Estimates for ideal, clean interfaces

[ML-estimated r²SCAN+rVV10] Ce(001)–Nb2C(0001) interface (remark: this method has passed no lab check, and failed one on pairs that react): work of separation = 3.3 J m-2
[ML-estimated r²SCAN+rVV10] Fm-3m NaBr(110) on P-4m2 AlInP2(112) [zincblende (110)]: work of separation = 0.7 J m-2
[ML-estimated r²SCAN+rVV10] Pm-3m FeRh(100) on P63/mmc Ti2AlN(0001): work of separation = 4.3 J m-2
[ML-estimated r²SCAN+rVV10] cubic InP(110) deposited on orthorhombic Pb3O4(100): work of separation = 1.4 J m-2
[ML-estimated r²SCAN+rVV10] orthorhombic Mo2C(010) deposited on rutile CoF2(100) (remark: this method failed a lab check: work of separation): work of separation = 1.9 J m-2
[ML-estimated r²SCAN+rVV10] hexagonal Hf(10-11) deposited on hexagonal BaNiO3(10-10) (remark: this method failed a lab check: work of separation): work of separation = 5.7 J m-2
[ML-estimated r²SCAN+rVV10] orthorhombic ZrPtGe(100) deposited on tetragonal FeNi(001): work of separation = 3.5 J m-2
[ML-estimated r²SCAN+rVV10] monoclinic Ga2O3(100) deposited on monoclinic Li3TaO4(001): work of separation = 1.8 J m-2
[ML-estimated r²SCAN+rVV10] B2 HoRh(111) deposited on rhombohedral PdCoO2(0001): work of separation = 4.6 J m-2
[ML-estimated r²SCAN+rVV10] orthorhombic RuB2(001) deposited on hexagonal Zr(10-11): work of separation = 4.9 J m-2
[ML-estimated r²SCAN+rVV10] hexagonal ZrB2(11-20) deposited on orthorhombic PdSi(101): work of separation = 3.2 J m-2
[ML-estimated r²SCAN+rVV10] Sr(111)–tetragonal zirconia-structured ZrO2(101) interface (remark: this method failed a lab check: a work of adhesion's change between two substrates): work of separation = 0.9 J m-2
[ML-estimated r²SCAN+rVV10] tetragonal MnIr(112) deposited on pyrochlore La2Zr2O7(110) (remark: this method failed a lab check: work of separation): work of separation = 1.3 J m-2
[ML-estimated r²SCAN+rVV10] aragonite-type LaBO3(100) deposited on α-SeO2(100): work of separation = 0.9 J m-2
[ML-estimated r²SCAN+rVV10] hexagonal Tb(0001) deposited on hexagonal ZnO(0001)A (remark: this method failed a lab check: work of separation): work of separation = 4.4 J m-2
[ML-estimated r²SCAN+rVV10] tetragonal RbAlF4(100) deposited on rhombohedral RbDyS2(10-11): work of separation = 0.5 J m-2
[ML-estimated r²SCAN+rVV10] hexagonal BN(0001) deposited on trigonal CaCd2As2(0001): work of separation = 0.3 J m-2
[ML-estimated r²SCAN+rVV10] tetragonal CuGaTe2(110) deposited on stannite Cu2CdGeTe4(110): work of separation = 0.7 J m-2
[ML-estimated r²SCAN+rVV10] fcc Cu(111) deposited on cubic ThN(111): work of separation = 3.2 J m-2
[ML-estimated r²SCAN+rVV10] NiAl(110) on TeO2(101) (paratellurite structure) (remark: this method failed a lab check: a work of adhesion's change between two substrates): work of separation = 0.9 J m-2
[ML-estimated r²SCAN+rVV10] Pm-3m VRh3(111) on P63/mmc MoS2(0001) (remark: this method failed a lab check: work of separation): work of separation = 1.8 J m-2
[ML-estimated r²SCAN+rVV10] orthorhombic Cu2SnTe3(101) deposited on tetragonal PdHg(110): work of separation = 1.2 J m-2
[ML-estimated r²SCAN+rVV10] hexagonal Ru(0001) deposited on cubic Li2Te(110) (remark: this method failed a lab check: work of separation): work of separation = 1.4 J m-2
[ML-estimated r²SCAN+rVV10] tetragonal Ti5Si4(001) deposited on trirutile MgSb2O6(100) (remark: this method failed a lab check: work of separation): work of separation = 3.8 J m-2
[ML-estimated r²SCAN+rVV10] hexagonal Nb3Se4(10-10) deposited on rhombohedral Pt2Te3(0001): work of separation = 0.9 J m-2
[ML-estimated r²SCAN+rVV10] I4/m Nb4N5(100) on P4/nmm PrOCl(001) (remark: this method failed a lab check: work of separation): work of separation = 0.6 J m-2
[ML-estimated r²SCAN+rVV10] antiperovskite Ti3InN(110) deposited on cubic ZnGa2O4(110) (remark: this method failed a lab check: work of separation): work of separation = 3.7 J m-2
[ML-estimated r²SCAN+rVV10] hexagonal Mg(10-10) deposited on orthorhombic Cu3Sn(100): work of separation = 1.8 J m-2
[ML-estimated r²SCAN+rVV10] Pm-3m YZn(100) on I41/a BaMoO4(001) (remark: this method failed a lab check: work of separation): work of separation = 1.7 J m-2
[ML-estimated r²SCAN+rVV10] cubic GaSb(100) deposited on cubic ZnFe2O4(100): work of separation = 1.8 J m-2
[ML-estimated r²SCAN+rVV10] tetragonal ZrSiSe(001) deposited on monoclinic Al2O3(100) (remark: this method failed a lab check: work of separation): work of separation = 0.3 J m-2
[ML-estimated r²SCAN+rVV10] hexagonal BeO(10-10) deposited on hexagonal Li3As(10-10): work of separation = 0.8 J m-2